Learned estimates of DFT results for known or invented materials (not simulated directly)

When SnTi2O4 (I41/a, #88) is calculated with ML-r2SCAN+U and HSE06, the static dielectric constant ε_0 is 31. When ZnAu5Ca6 (Immm, #71) is calculated with ML-DFT (r2SCAN) (remark: without LO-TO splitting), the ω_max(Γ) is 193 1/cm. When Au3Sc2P4 (C2/m, #12) is calculated with ML-DFT (r2SCAN) (remark: without LO-TO splitting), the ω_max(Γ) is 398 1/cm. When cuprostibite (Cu2Sb) is calculated with ML-PBEsol + SOC, the electrical resistivity at 300 K is 9 μΩ-cm. We ran ML-r2SCAN+rVV10 on single-layer WSSe (S side down) supported on Rh(110) and found that its unrelaxed work of adhesion is 1.6 J m⁻². We ran ML-r2SCAN+rVV10 on a dilute Nb solute in Sb (R-3m) and found that its heat of solution ΔH_sol from the pure element is 1.6 eV. When Pb2Rb2S3 (I4122, #98) is calculated with ML-r2SCAN+rVV10, the compression modulus is 21 GPa. We ran an ML model of a dielectric-dependent hybrid + SOC on the junction between AgNbO3 and KSbO3 on a (001) SrTiO3 substrate (remark: this method failed a lab check) and found that its CBM of KSbO3 relative to AgNbO3 is -1.9 eV. We ran ML-r2SCAN with HSE06 band edges on the TaPt3/SiGe(001) contact (remark: this method failed a lab check) and found that its electron Schottky barrier is 0.7 eV. We ran ML-r2SCAN+rVV10 on Al(001)/TiSi(210) (remark: this method failed a lab check) and found that its ideal work of separation is 2.3 J m⁻². We ran an ML model of a dielectric-dependent hybrid + SOC on the junction between LaAl0.75Ga0.25O3 and La0.5Bi0.5InO3 on a (001) Ba0.5Sr0.5TiO3 substrate (remark: this method failed a lab check) and found that its CBM of La0.5Bi0.5InO3 relative to LaAl0.75Ga0.25O3 is -0.8 eV. When monolayer SnSe2 on Ta(111) is calculated with ML-r2SCAN+rVV10, the unrelaxed work of adhesion is 7.4 J m⁻². When the junction between YSc0.75In0.25O3 and PbTiO3 on a (001) KTaO3 substrate is calculated with an ML model of a dielectric-dependent hybrid + SOC (remark: this method failed a lab check), the VBM of YSc0.75In0.25O3 relative to PbTiO3 is -1.2 eV. We ran an ML model of a dielectric-dependent hybrid + SOC on the junction between La0.5Bi0.5ScO3 and PbTiO3 on a (001) BaTiO3 substrate (remark: this method failed a lab check) and found that its VBM of La0.5Bi0.5ScO3 relative to PbTiO3 is -0.2 eV. We ran ML-DFT (r2SCAN) on Mg2HfSi2 (I4/mmm, #139) and found that its shear modulus of elasticity is 47 GPa. We ran ML-r2SCAN+rVV10 on P6/mmm TaB2(10-11) on Pmn21 Cu2ZnSiS4(010) (remark: this method failed a lab check) and found that its ideal work of separation is 0.9 J m⁻². When ScBiSe3 (Cmc21) is calculated with ML-hybrid DFT (HSE06), the electronic contribution to the dielectric constant is 9. We ran ML-DFT (r2SCAN) on MnBa2O3 (C2/c, #15) and found that its estimated band gap E_g is 2.2 eV. We ran ML-r2SCAN with HSE06 band edges on the LaH2/AlN(000-1) contact (remark: this method failed a lab check) and found that its electron Schottky barrier is 2.7 eV. We ran ML-DFT (r2SCAN) on CoLiK2H6 (P-3m1, #164) and found that its m_h is 48 mₑ. When Co2NbYSr2O9 (Cmc21, #36) is calculated with ML-r2SCANh, the electronic contribution to the dielectric constant is 5.5. When the NiAl/6H-SiC(000-1) contact is calculated with ML-r2SCAN with HSE06 band edges (remark: this method failed a lab check), the electron Schottky barrier is 1.3 eV. When largely disordered Mo3Nb on amorphous Al2O3 with 2 O/nm² between them is calculated with ML-DFT (r2SCAN) (remark: a learned potential made the glass), the unrelaxed W_sep is 2.2 J m⁻². When Ca2SrTe3 (Immm, #71) is calculated with ML-r2SCAN and r2SCAN+rVV10, the static dielectric constant ε_0 is 11.